Estimated by a model fitted to DFT

We ran ML-r²SCAN+rVV10 on Pm-3m TbMg(111) on Fm-3m Pd(100) and found that its work of separation is 4.09 J/m².
We ran ML-r²SCAN+rVV10 on V(100) [Im3̄m]/BaAgSb(101̄0) [P6₃/mmc] (remark: this method failed a lab check: work of separation) and found that its work of separation is 1.34 J/m².